Surrogate-model predictions for possibly hypothetical materials:

[ML-r2SCAN with hybrid band edges] amorphous Ta0.9Sc0.1O2.4 on 4H-SiC (remark: a learned potential made the glass; this method failed a lab check): conduction band discontinuity (insulator relative to the semiconductor) = 0.37 eV
[ML-r2SCAN with hybrid band edges] amorphous Hf2Ta2O9 in contact with single-layer WS2 (remark: a learned potential made the glass; this method failed a lab check): conduction band discontinuity (insulator relative to the semiconductor) = 1.15 eV
[ML-r2SCAN with hybrid band edges, after melting in r2SCAN] amorphous Hf0.8Sn0.2O2 in contact with single-layer MoTe2 (remark: this method failed a lab check): conduction band discontinuity (insulator relative to the semiconductor) = 0.95 eV
[ML-r2SCAN with hybrid band edges] amorphous Si0.7La0.3O1.13N0.48 on GaN (remark: a learned potential made the glass; this method failed a lab check): conduction band discontinuity (insulator relative to the semiconductor) = 2.59 eV
[ML-r2SCAN with hybrid band edges] amorphous Sc0.6Ga0.4O1.5 in contact with GaAs (remark: a learned potential made the glass; this method failed a lab check): conduction band discontinuity (insulator relative to the semiconductor) = 1.38 eV
[ML-r2SCAN with hybrid band edges] amorphous Si0.7Al0.3O1.13N0.48 on InGaAs2 (remark: a learned potential made the glass; this method failed a lab check): conduction band discontinuity (insulator relative to the semiconductor) = 3.86 eV
[ML-r2SCAN with hybrid band edges] amorphous V0.9Be0.1O2.35 in contact with 4H-SiC (remark: a learned potential made the glass; this method failed a lab check): conduction band discontinuity (insulator relative to the semiconductor) = -0.13 eV
[ML-r2SCAN with hybrid band edges] amorphous Al0.7Si0.3O1.65 in contact with 3C-SiC (remark: a learned potential made the glass; this method failed a lab check): conduction band discontinuity (insulator relative to the semiconductor) = 2.76 eV
[ML-r2SCAN with hybrid band edges] amorphous Ti0.9Lu0.1O1.95 in contact with 4H-SiC (remark: a learned potential made the glass; this method failed a lab check): conduction band discontinuity (insulator relative to the semiconductor) = -0.43 eV
[ML-r2SCAN with hybrid band edges] amorphous La0.6Be0.4O1.3 on GaN (remark: a learned potential made the glass; this method failed a lab check): conduction band discontinuity (insulator relative to the semiconductor) = 1.86 eV
[ML-r2SCAN with hybrid band edges] amorphous Zr0.6Sc0.4O1.8 on monolayer MoTe2 (remark: a learned potential made the glass; this method failed a lab check): conduction band discontinuity (insulator relative to the semiconductor) = 1.70 eV
[ML-r2SCAN with hybrid band edges] amorphous Ba0.8Hf0.2O1.22Sr0.52 in contact with 4H-SiC (remark: a learned potential made the glass; this method failed a lab check): conduction band discontinuity (insulator relative to the semiconductor) = -0.54 eV
[ML-r2SCAN with hybrid band edges] amorphous Al0.5Ti0.5O1.27N0.32 on InGaAs2 (remark: a learned potential made the glass; this method failed a lab check): conduction band discontinuity (insulator relative to the semiconductor) = 1.63 eV
[ML-r2SCAN with hybrid band edges] amorphous Al0.7Hf0.3O1.65 on monolayer MoS2 (remark: a learned potential made the glass; this method failed a lab check): conduction band discontinuity (insulator relative to the semiconductor) = 2.36 eV
[ML-r2SCAN with hybrid band edges] amorphous Zr0.8Ga0.2O1.63N0.18 on Ge (remark: a learned potential made the glass; this method failed a lab check): conduction band discontinuity (insulator relative to the semiconductor) = 1.87 eV
[ML-r2SCAN with hybrid band edges] amorphous La2Ba2O5 in contact with Si (remark: a learned potential made the glass; this method failed a lab check): conduction band discontinuity (insulator relative to the semiconductor) = 1.15 eV